A fitted model's guesses for materials that may not exist:

* β-Al<sub>1.5</sub>Ga<sub>0.5</sub>O<sub>3</sub>/β-Al<sub>1.25</sub>Ga<sub>0.75</sub>O<sub>3</sub> heterojunction (substrate: β-Al<sub>0.75</sub>In<sub>0.25</sub>GaO<sub>3</sub>(−201)): an ML model of a dielectric-dependent hybrid+SOC (remark: this method failed a lab check) CBM of β-Al<sub>1.25</sub>Ga<sub>0.75</sub>O<sub>3</sub> relative to β-Al<sub>1.5</sub>Ga<sub>0.5</sub>O<sub>3</sub> -0.18 eV
* β-AlGaO<sub>3</sub>/β-Al<sub>0.75</sub>In<sub>0.5</sub>Ga<sub>0.75</sub>O<sub>3</sub> heterojunction (substrate: β-Al<sub>1.25</sub>Ga<sub>0.75</sub>O<sub>3</sub>(−201)): an ML model of a dielectric-dependent hybrid+SOC (remark: this method failed a lab check) CBM of β-Al<sub>0.75</sub>In<sub>0.5</sub>Ga<sub>0.75</sub>O<sub>3</sub> relative to β-AlGaO<sub>3</sub> -0.85 eV
* NaSbO<sub>3</sub>/SrHfO<sub>3</sub> heterojunction (substrate: BaSn<sub>0.5</sub>Ge<sub>0.5</sub>O<sub>3</sub>(001)): an ML model of a dielectric-dependent hybrid+SOC (remark: this method failed a lab check) CBM of SrHfO<sub>3</sub> relative to NaSbO<sub>3</sub> 3.59 eV
* Sr<sub>0.5</sub>Pb<sub>0.5</sub>Sn<sub>0.75</sub>Ti<sub>0.25</sub>O<sub>3</sub>/LaGa<sub>0.25</sub>Sc<sub>0.75</sub>O<sub>3</sub> heterojunction (substrate: NdGaO<sub>3</sub>(001)): an ML model of a dielectric-dependent hybrid+SOC (remark: this method failed a lab check) CBM of LaGa<sub>0.25</sub>Sc<sub>0.75</sub>O<sub>3</sub> relative to Sr<sub>0.5</sub>Pb<sub>0.5</sub>Sn<sub>0.75</sub>Ti<sub>0.25</sub>O<sub>3</sub> 1.82 eV
* LaIn<sub>0.5</sub>Y<sub>0.5</sub>O<sub>3</sub>/SrZr<sub>0.75</sub>Hf<sub>0.25</sub>O<sub>3</sub> heterojunction (substrate: BaSn<sub>0.5</sub>Ge<sub>0.5</sub>O<sub>3</sub>(001)): an ML model of a dielectric-dependent hybrid+SOC (remark: this method failed a lab check) CBM of SrZr<sub>0.75</sub>Hf<sub>0.25</sub>O<sub>3</sub> relative to LaIn<sub>0.5</sub>Y<sub>0.5</sub>O<sub>3</sub> -0.81 eV
* CaTiO<sub>3</sub>/PbTi<sub>0.5</sub>Ge<sub>0.5</sub>O<sub>3</sub> heterojunction (substrate: K<sub>0.5</sub>Ag<sub>0.5</sub>NbO<sub>3</sub>(001)): an ML model of a dielectric-dependent hybrid+SOC (remark: this method failed a lab check) CBM of PbTi<sub>0.5</sub>Ge<sub>0.5</sub>O<sub>3</sub> relative to CaTiO<sub>3</sub> 0.38 eV
* Ba<sub>0.5</sub>Sr<sub>0.5</sub>Zr<sub>0.25</sub>Ti<sub>0.75</sub>O<sub>3</sub>/Ba<sub>0.5</sub>Pb<sub>0.5</sub>Hf<sub>0.25</sub>Ti<sub>0.75</sub>O<sub>3</sub> heterojunction (substrate: LaGaO<sub>3</sub>(001)): an ML model of a dielectric-dependent hybrid+SOC (remark: this method failed a lab check) CBM of Ba<sub>0.5</sub>Pb<sub>0.5</sub>Hf<sub>0.25</sub>Ti<sub>0.75</sub>O<sub>3</sub> relative to Ba<sub>0.5</sub>Sr<sub>0.5</sub>Zr<sub>0.25</sub>Ti<sub>0.75</sub>O<sub>3</sub> -0.15 eV
* K<sub>0.5</sub>Na<sub>0.5</sub>Ta<sub>0.75</sub>Nb<sub>0.25</sub>O<sub>3</sub>/KNbO<sub>3</sub> heterojunction (substrate: SrZrO<sub>3</sub>(001)): an ML model of a dielectric-dependent hybrid+SOC (remark: this method failed a lab check) CBM of KNbO<sub>3</sub> relative to K<sub>0.5</sub>Na<sub>0.5</sub>Ta<sub>0.75</sub>Nb<sub>0.25</sub>O<sub>3</sub> -0.51 eV